Estimates for ideal, clean interfaces

estimated r2SCAN+rVV10 predicts that Im-3m W(110) on Fm-3m Co2MnAl(100) has an ideal work of separation (W<sub>sep</sub>) of 5.19 J/m².

estimated r2SCAN+rVV10 predicts that InSb(110) [F-43m] grown on RbHoSe<sub>2</sub>(10-14) [R-3m] has an ideal work of separation (W<sub>sep</sub>) of 0.39 J/m².

estimated r2SCAN+rVV10 predicts that Cmc21 MoP2(010) on I-42m Cu2ZnSiTe4(103) (remark: this method failed a lab check: work of separation) has an ideal work of separation (W<sub>sep</sub>) of 0.67 J/m².

estimated r2SCAN+rVV10 gives Pd<sub>4</sub>S(100) [P-42<sub>1</sub>c] grown on MgGeP<sub>2</sub>(100) [I-42d] (remark: this method failed a lab check: work of separation) an ideal work of separation (W<sub>sep</sub>) of 2.7 J/m².